Neural-network predictions for real and hypothetical materials

The (010) surface of ScInMoO6 (Pnc2) was studied in ML-r²SCAN+rVV10, where its E_vac − E_VBM equals 7.55 eV.
Within ML-hybrid DFT (HSE06), Co incorporated on the Hf sublattice in monoclinic HfAs2O7 (C2/c) (remark: further charges may be stable) is found to have a (+1/0) CTL above the VBM of 0.48 eV.
rhombohedral ordered Mg0.2Cd0.8Se (R3m) was studied in ML-HSE06 with spin-orbit coupling where it matters, averaged at 300 K, over all directions, where its average hole effective mass (HSE06) equals 0.89 m0.
melt-quenched amorphous Ti-Hf-O (cation ratio Ti:Hf = 53:47) was studied in ML-r²SCAN+rVV10 (remark: a learned potential made the glass), where its formation energy per atom equals -3.51 eV per atom.
tetragonal BaPd4V2 (I4/mmm) was studied in ML-DFT (r2SCAN), where its estimated Eg equals 0.00 eV.
Within ML-r²SCAN+U, TiBiO4 (P21/c) (remark: without LO-TO splitting) is found to have a top zone-centre optical mode of 717 cm-1.
A (10-1)-oriented surface of monoclinic NaPr2Ti3N2O4 (C2) was studied in ML-DFT (r2SCAN), where its surface energy γ equals 1.14 J/m².
TlMg2NbO6 (I4/m) was studied in ML-DFT (r2SCAN), where its mh equals 2.39 m0.
melt-quenched amorphous aluminum silicon zirconium oxide (Si/(Al+Si+Zr) = 0.42, Zr/(Al+Si+Zr) = 0.05) was studied in ML-r²SCAN+rVV10 (remark: a learned potential made the glass), where its volumetric mass density equals 2.84 g/cm^3.
Within ML-r²SCAN+rVV10, a (010)-oriented surface of monoclinic Al5Sb2As (Cm) is found to have a surface energy γ of 0.80 J/m².
Within ML-DFT (PBEsol), rhombohedral HfNbC2 (R3m) is found to have a resistivity ρ at 300 K of 35.0 μΩ·cm.
Within ML-DFT (r2SCAN), the (100) surface of AgZnIn4 (P4/nbm) is found to have a workfunction of 4.10 eV.
Within ML-r²SCAN+rVV10, melt-quenched amorphous silicon phosphorus oxide (P/(Si+P) = 0.32) (remark: a learned potential made the glass) is found to have a Young's modulus (Y) of 60 GPa.
Within ML-r²SCAN+rVV10, Ba3Al2Bi4 (C2/c) is found to have an average electron effective mass of 0.47 m0.
Co on the F site in cubic Ba3Co2F12 (Pn-3m) (in the growth that favours it most) was studied in ML-r²SCAN+rVV10 with HSE06 band edges (remark: further charges may be stable), where its defect formation energy E^f for a mid-gap Fermi level equals 1.47 eV.
Within ML-r²SCAN+rVV10, orthorhombic SrHf2O5 (Fddd) is found to have an average electron effective mass of 0.70 m0.
Within ML-DFT (r2SCAN), rhombohedral Sc4CoNi2Rh (R-3m) is found to have a ΔHf of -0.57 eV per atom.
Within ML-r²SCAN+rVV10, orthorhombic RuB2(110) covered by orthorhombic Cu2GeTe3(101), lattice match 3 (remark: this method failed a lab check) is found to have an interface separation energy of 1.61 J/m².
A (021)-oriented surface of monoclinic Ca3BiP (C2/c) (from the bulk band edges) was studied in ML-hybrid DFT (HSE06), where its E_vac − E_VBM equals 3.41 eV.
an InAlP (93.75% In)/ZnMgSe (12.5% Zn) heterostructure, coherently strained to (001)-oriented InP was studied in ML-HSE06+SOC (remark: this method failed a lab check), where its CBO (Zn0.125Mg0.875Se − In0.9375Al0.0625P) equals 0.61 eV.
Within ML-r²SCAN+rVV10, triclinic C18H22N4O6 (P-1) is found to have an estimated Eg of 2.75 eV.
Within ML-r²SCAN with HSE06 band edges, Sn incorporated on the Zn sublattice in trigonal ordered Mg0.2Zn0.8S (P3m1) (remark: further charges may be stable) is found to have a (0/-1) CTL above the VBM of 3.12 eV.
Within ML-DFT (PBEsol), cubic Al4Cd3F18 (I-43m) is found to have a bulk modulus K of 63 GPa.
cubic Ti6Cr3O13 (Pm-3n) was studied in ML-DFT (r2SCAN), where its plasma frequency ωp equals 1.18 eV.
Within ML-HSE06+SOC, an InGaSb (18.75% In)/In0.25Al0.75As0.3125Sb0.6875 heterostructure, coherently strained to (001)-oriented In0.6875Ga0.3125As (remark: this method failed a lab check) is found to have a VBO (In0.1875Ga0.8125Sb − In0.25Al0.75As0.3125Sb0.6875) of 0.57 eV.
Within ML-DFT (r2SCAN), Dy2Zn(SO4)2(TeO3)2 (P-1) is found to have an ε∞ of 3.31.
Within ML-r²SCAN+rVV10 with HSE06 band edges, a tetragonal Bi2O2Se(112)/rhombohedral KNdTe2(10-14) stack (remark: 4f levels left out) is found to have a VBO (Bi2O2Se − KNdTe2) of -0.93 eV.
Within ML-DFT (r2SCAN), tetragonal MgZr2TiC (P4/mmm) is found to have a ΔHf of -0.37 eV per atom.
Within ML-DFT (r2SCAN), amorphous Ge18In8Se74 (remark: a learned potential made the glass) is found to have a static relative permittivity εr of 9.9.
amorphous Hf72Ta28 oxide was studied in ML-r²SCAN with HSE06's shift (remark: a learned potential made the glass; this method failed a lab check), where its estimated Tauc band gap equals 4.94 eV.
the Mn2Te3 bilayer was studied in ML-r²SCAN+rVV10 (remark: this method failed a lab check), where its separation work equals 0.468 J/m².
melt-quenched amorphous aluminum sodium silicon oxide (Al0.85Na0.08Si0.07O1.455) was studied in ML-r²SCAN+rVV10 (remark: a learned potential made the glass), where its volumetric mass density equals 3.00 g/cm^3.